ML estimates for real and hypothetical materials (not calculations).

Within ML-r2SCAN+U, CaMnSb2O8 (space group P21) is found to have a hole effective mass mp* of 7.6 m0.
Within ML-r2SCAN with hybrid band edges, a Si3Ge channel with an Al2O3 dielectric (remark: a learned potential made the glass; this method failed a lab check) is found to have an electron injection barrier of 1.88 eV.
Within ML-DFT (r2SCAN), the (001) surface of La5Au2Ga (space group I4/mcm) is found to have a surface energy γ of 0.81 J/m2.
Within ML-r2SCAN+rVV10, the cubic YSe(100)/bcc Mo(110) interface (remark: this method failed a lab check) is found to have a work of interfacial separation of 2.12 J/m2.
C30H28O4S4 (01-1) (space group P-1) (from the bulk band edges) was studied in ML-r2SCAN+rVV10, where its ionization potential (IP) equals 5.00 eV.
Ge0.875Sn0.125/InAs0.375P0.625 on InP(001) was studied in ML-HSE06+SOC (remark: this method failed a lab check), where its valence-band offset (Ge0.875Sn0.125 minus InAs0.375P0.625) equals 0.81 eV.
Within ML-r2SCAN with HSE06 band edges, a substitutional N impurity at the Se site (N_Se) in Lu2Se3 (space group C2/m) (growth conditions most conducive to defect formation) (remark: further charges may be stable) is found to have a midgap formation energy of 1.25 eV.
Within ML-DFT (r2SCAN), Ga12Y4Ge (space group Immm) is found to have a plasma energy ħω_p of 4.39 eV.
NbIn14Si (space group Pm) was studied in ML-DFT (r2SCAN), where its electron-phonon resistivity at 300 K equals 58 μΩ·cm.
Within ML-DFT (r2SCAN), CoBa3H7 (space group Fmm2) is found to have an average electron effective mass of 1.00 m0.
Within ML-r2SCAN+rVV10 with HSE06 band edges, the monolayer GaTe/Pb(110) interface (remark: this method failed a lab check) is found to have an electron barrier height of 0.43 eV.
bilayer Bi3Se4 was studied in ML-r2SCAN+rVV10 (remark: this method failed a lab check), where its interlayer separation energy equals 0.315 J/m2.
Within ML-r2SCAN+rVV10, amorphous Al27.2Ti3.7Ta3.4Zr3O62.7 (remark: a learned potential made the glass) is found to have a density of 4.13 g/cm³.
Within ML-r2SCAN+rVV10, ZnMn2CaSe4 (210) (space group Pmn21) (from the bulk band edges) is found to have an ionization potential (IP) of 5.69 eV.
Y5Sn3 deposited on InGaAs2(001) was studied in ML-r2SCAN with HSE06 band edges (remark: this method failed a lab check), where its electron barrier height equals -0.30 eV.
InRu2 (space group I4/mcm) was studied in ML-DFT (r2SCAN), where its ΔEf equals 0.22 eV per atom.